Surrogate-model predictions

[ML-estimated r2SCAN+rVV10] film of Sb (0001) on ZrSi (210) (remark: this method has passed no lab check, and failed one on pairs that react): work of separation = 1.09 J/m^2
[ML-estimated r2SCAN+rVV10] film of YSe (100) on LaS (100): work of separation = 1.47 J/m^2
[ML-estimated r2SCAN+rVV10] film of TaO2 (110) on Re (0001): work of separation = 2.31 J/m^2
[ML-estimated r2SCAN+rVV10] film of MgCu2 (110) on TiRu (110): work of separation = 3.49 J/m^2
[ML-estimated r2SCAN+rVV10] C2/c Pd5B2(100) on P63/mmc Ti(10-11): work of separation = 4.52 J/m^2
[ML-estimated r2SCAN+rVV10] film of YH2 (111) on hexagonal CdSe (10-10) (remark: this method failed a lab check: work of separation): work of separation = 0.94 J/m^2
[ML-estimated r2SCAN+rVV10] P63/mmc PtSb(10-10) on P63/mmc Tl(0001): work of separation = 1.04 J/m^2
[ML-estimated r2SCAN+rVV10] film of NbSe3 (10-1) on α-W (110): work of separation = 1.83 J/m^2
[ML-estimated r2SCAN+rVV10] film of NiO (100) on BaCu2O2 (001): work of separation = 1.1 J/m^2
[ML-estimated r2SCAN+rVV10] film of TiGe2 (111) on Al (111): work of separation = 1.62 J/m^2
[ML-estimated r2SCAN+rVV10] F-43m NiMnSb(110) on Cmcm HfGe2(021): work of separation = 2.05 J/m^2
[ML-estimated r2SCAN+rVV10] Pm-3m SrHg(100) on Im-3m Li(100): work of separation = 1.42 J/m^2
[ML-estimated r2SCAN+rVV10] film of NbIr3 (100) on ScGe2 (010): work of separation = 5.72 J/m^2
[ML-estimated r2SCAN+rVV10] film of V2GaC (10-10) on PdTe (10-10): work of separation = 1.23 J/m^2
[ML-estimated r2SCAN+rVV10] film of ZrN (100) on TmTl (111): work of separation = 1.71 J/m^2
[ML-estimated r2SCAN+rVV10] film of FeRh (100) on AgInO2 (01-12) (remark: this method failed a lab check: work of separation): work of separation = 2.51 J/m^2